{"formula": "LaSc2O4", "sg": "Fd-3m", "xc": "ML-HSE06 hybrid DFT", "predicted energy band gap [eV]": 0.00}
{"formula": "K4OS", "sg": "C2/m", "xc": "ML-HSE06 hybrid DFT", "predicted energy band gap [eV]": 2.61}